Crystal  Functional  Remark  Hole barrier from the first layer into the second [eV]
In0.75Ga0.25P/InAs on InP(001)  ML-HSE06 + SOC  this method failed a lab check  -0.49
In0.1875Ga0.8125As0.25Sb0.75/InAs0.9375Sb0.0625 on GaSb(001)  ML-HSE06 + SOC  this method failed a lab check  0.43
In0.4375Al0.5625As/In0.25Al0.75P on InP(001)  ML-HSE06 + SOC  this method failed a lab check  0.26
In0.25Al0.625Ga0.125As0.0625Sb0.9375/In0.5Al0.5As0.4375Sb0.5625 grown on CdS0.75Te0.25(110)  ML-HSE06 + SOC  this method failed a lab check  0.26
AlGaAs (Al content 75%)/In0.0625Al0.9375As0.625P0.375 grown on GaAs(001)  ML-HSE06 + SOC  this method failed a lab check  0.25
GaSb/InAlSb (In content 43.75%) grown on InP(001)  ML-HSE06 + SOC  this method failed a lab check  0.13
Al0.125Ga0.875As/Ge on In0.125Ga0.875As(110)  ML-HSE06 + SOC  this method failed a lab check  -0.67
InAs/Al0.125Ga0.875As0.125Sb0.875 on In0.3125Ga0.6875As(110)  ML-HSE06 + SOC  this method failed a lab check  -0.55
CdSe/In0.25Ga0.75Sb on In0.0625Al0.9375Sb(001)  ML-HSE06 + SOC  this method failed a lab check  -1.39
InAlP (In content 62.5%)/AlAs grown on InP(001)  ML-HSE06 + SOC  this method failed a lab check  -0.14
GaAsP (P content 75%)/SiGe (Ge content 84.375%) grown on Si0.75Ge0.25(001)  ML-HSE06 + SOC  this method failed a lab check  -0.84
Si0.78125Ge0.09375Sn0.125/SiGe (Ge content 12.5%) grown on Si0.25Ge0.75(001)  ML-HSE06 + SOC  this method failed a lab check  0.13
Si0.59375Ge0.28125Sn0.125/SiGe (Ge content 3.125%) grown on Ge(110)  ML-HSE06 + SOC  this method failed a lab check  0.26
CdSSe (Se content 81.25%)/Cd0.375Mg0.625S0.375Te0.625 grown on GaSb(110)  ML-HSE06 + SOC  this method failed a lab check  -0.32
InGaAs (In content 81.25%)/In0.25Al0.5625Ga0.1875As grown on In0.25Al0.75As(001)  ML-HSE06 + SOC  this method failed a lab check  0.47
InAs/Al0.375Ga0.625As0.875Sb0.125 grown on InAs(001)  ML-HSE06 + SOC  this method failed a lab check  -0.22
In0.3125Al0.5625Ga0.125Sb/InGaSb (In content 25%) grown on AlAs0.25Sb0.75(001)  ML-HSE06 + SOC  this method failed a lab check  -0.23
GaAs0.5625Sb0.4375/In0.0625Al0.9375As0.3125P0.6875 on GaAs(001)  ML-HSE06 + SOC  this method failed a lab check  1.38
GaAsSb (Sb content 43.75%)/In0.25Ga0.75As0.25P0.75 grown on GaAs(001)  ML-HSE06 + SOC  this method failed a lab check  0.88
InGaAs (In content 18.75%)/In0.375Al0.3125Ga0.3125P grown on GaAs(001)  ML-HSE06 + SOC  this method failed a lab check  0.70
CdMgS (Cd content 6.25%)/HgZnS (Hg content 50%) grown on GaAs(001)  ML-HSE06 + SOC  this method failed a lab check  -1.16
AlGaAs (Al content 75%)/Hg0.0625Zn0.9375Se0.9375Te0.0625 grown on GaAs(001)  ML-HSE06 + SOC  this method failed a lab check  0.33
InAsSb (Sb content 25%)/In0.625Al0.3125Ga0.0625As0.5P0.5 grown on AlSb(001)  ML-HSE06 + SOC  this method failed a lab check  0.32
In0.375Al0.625As0.375P0.625/Al0.5Ga0.5As0.375Sb0.625 grown on In0.625Al0.375As(001)  ML-HSE06 + SOC  this method failed a lab check  -0.68